# Estimates from a network trained on simulations for real and hypothetical materials (not calculations)

formula	space group	theory	remark	predicted band-gap energy [eV]
BSBr	P212121	ML-HSE06	-	4.21
Sn2OBrF	P1, triclinic	ML-HSE06	-	2.87
KLi2GdI6	P21	ML-HSE06	-	3.91
K6MgTe4	P63mc	ML-DD-r2SCANH	-	3.67
Ca12MgCu10Pt7	P4/mmm	ML-HSE06	-	0.00
Rb4K2CdP2Te	Pc, monoclinic	ML-HSEsol	-	1.45
Sr2ZnAsN	P21/m, monoclinic	ML-HSE06	-	1.48
Rb2KZrSeClF4	I4mm, tetragonal	ML-HSE06	-	4.86
Cs4Li2CuH12Rh	P-3, trigonal	ML-QSGW	-	5.19
CrGaC2	P-4m2	ML-HSE06	-	0.00
Cu2BeSiTeS3	Pc, monoclinic	ML-HSE06	-	2.39
Ni2Os2O7	I4122	ML-HSE06	-	1.54
Ba4Y3Mg12ScGa4O28	P-1, triclinic	ML-GW (G₀W₀@r2SCAN)	-	6.24
PrY3S6	P21/m, monoclinic	ML-HSE06	4f levels left out	1.82
PbPr2PdO7	Imma, orthorhombic	ML-HSE06	4f levels left out	1.89
CaCd4Te5	R3m, rhombohedral	ML-HSE06	-	1.81
YK2ScSb2N6	C2/m, monoclinic	ML-HSE06	-	2.87
PSe2F	Aea2, orthorhombic	ML-HSE06	-	2.26
Ag2Y2Ti3O10	P-1, triclinic	ML-HSE06	-	3.13
Sr5Be2SiGe2P6	Cc, monoclinic	ML-DD-RSH-CAM with spin-orbit coupling	-	1.02
C16H16N6	P21/c	ML-HSE06	-	3.68
Hf2Sc16Sn4B18N7	R-3m, rhombohedral	ML-HSE06	-	0.00
Rb2CdSiS4	Fddd	ML-HSE06	-	3.92
Mg2SnSiP4	I-4, tetragonal	ML-DD-RSH-CAM with spin-orbit coupling	-	2.48
SrNi(SO4)2	R-3, rhombohedral	ML-HSE06	-	5.96
IrTe6I3	R-3c	ML-HSE06	-	1.43
CdBe3S4	P1, triclinic	ML-HSE06	-	4.14
RbSrBO3	P213, cubic	ML-HSE06 with spin-orbit coupling	-	5.28
Sn6WO15	P21/m	ML-HSE06	-	2.99
Zn2Al2O5	P63/mmc, hexagonal	ML-HSE06	-	3.86
Mn3Fe2Re2O12	C2/c, monoclinic	ML-HSE06	-	0.78
Ca3MgB2Br2N4	P-6m2, hexagonal	ML-HSE06	-	4.03